# Surrogate-model predictions (not simulated directly)

Task: estimate the ML-r2SCAN meta-GGA result for Ca₂La₃B₃Cl₂₄ (Pm).
Answer: widest phononic band gap 237 cm⁻¹

Task: estimate the ML-r2SCAN meta-GGA result for Tl₂Cr₃Fe₄Bi₂O₂₁ (P1).
Answer: widest phononic band gap 138 cm⁻¹

Task: estimate the ML-r²SCAN+U result for CaFe₂SiNiGeO₈ (P1̄).
Answer: widest phononic band gap 173 cm⁻¹

Q: What does ML-r2SCAN meta-GGA give for BaTi(BO3)2 (R-3)?
A: The widest phononic band gap is 226 cm⁻¹.

Q: What does ML-r2SCAN meta-GGA give for BaBiO(BO3) (Pna21)?
A: The widest phononic band gap is 299 cm⁻¹.

Q: What does ML-r2SCAN meta-GGA give for Y₄Bi₂O₉ (P1)?
A: The widest phononic band gap is 10 cm⁻¹.

Task: estimate the ML-r2SCAN meta-GGA result for Mg₄PaCdSbS₉ (C2/m).
Answer: widest phononic band gap 0 cm⁻¹

Task: estimate the ML-r2SCAN meta-GGA result for MgMnS₂ (P3m1).
Answer: widest phononic band gap 24 cm⁻¹

Task: estimate the ML-r2SCAN meta-GGA result for ZnTi(CrO₄)₃ (R3c).
Answer: widest phononic band gap 306 cm⁻¹

Q: What does ML-r2SCAN meta-GGA give for NiBiPt₁₀ (Cmmm)?
A: The widest phononic band gap is 0 cm⁻¹.

Task: estimate the ML-r²SCAN+U+rVV10 result for YCu₂MoO₆ (Pbcm).
Answer: widest phononic band gap 50 cm⁻¹

Task: estimate the ML-r2SCAN meta-GGA result for SrZr(SO₄)₃ (R3c).
Answer: widest phononic band gap 305 cm⁻¹

Q: What does ML-r²SCAN+rVV10 give for Sr2SnBiN (P21/m)?
A: The widest phononic band gap is 198 cm⁻¹.

Task: estimate the ML-r2SCAN meta-GGA result for Ca₁₂YBiO₁₆ (P3̄m1).
Answer: widest phononic band gap 9 cm⁻¹

Task: estimate the ML-r²SCAN+rVV10 result for Na₉Li₂Pd₆Au₃Se₁₃ (P1̄).
Answer: widest phononic band gap 23 cm⁻¹

Task: estimate the ML-r2SCAN meta-GGA result for Ru3Ga4 (Immm).
Answer: widest phononic band gap 0 cm⁻¹

Task: estimate the ML-r²SCAN+rVV10 result for RhTeF (C2/m).
Answer: widest phononic band gap 2 cm⁻¹

Q: What does ML-r²SCAN+U give for SrNi₂UO₆ (R3)?
A: The widest phononic band gap is 38 cm⁻¹.

Q: What does ML-r²SCAN+rVV10 give for K₂TiSeS₂ (Cmcm)?
A: The widest phononic band gap is 26 cm⁻¹.

Q: What does ML-r²SCAN+U give for barium manganese niobate (P3̄m1)?
A: The widest phononic band gap is 67 cm⁻¹.

Q: What does ML-r2SCAN meta-GGA give for Sr3MgCu2Ge4O14 (C2)?
A: The widest phononic band gap is 84 cm⁻¹.

Task: estimate the ML-r2SCAN meta-GGA result for Ba₃TiSn₂O₉ (P3̄m1).
Answer: widest phononic band gap 81 cm⁻¹

Task: estimate the ML-r2SCAN meta-GGA result for Ca₁₀(AsO₄)₆Se (P2₁/m).
Answer: widest phononic band gap 221 cm⁻¹

Task: estimate the ML-r2SCAN meta-GGA result for Ag₆V₂O₅(SbO₄)₂ (C2/c).
Answer: widest phononic band gap 163 cm⁻¹